Estimated by a model fitted to DFT

Calculations on interstitial Si adjacent to vanadium at an interstitial site in diamond cubic Si (Fd-3m, No. 227) with ML-estimated HSE06 hybrid DFT yield a binding energy (energy cost of separating the pair) for (Si_i-vanadium_i)[+1] formed from Si_i[0] + vanadium_i[+1] of 2.25 eV.